Calculated results with some random noise added

Q: What does approximate HSE06 give for aluminum at a hafnium site next to substitutional aluminum on the hafnium sublattice in polar orthorhombic HfO2 (remark: the host may rearrange around Al_Hf–Al_Hf(0))?
A: The transition level above valence band (0/-2) is 1.82 eV.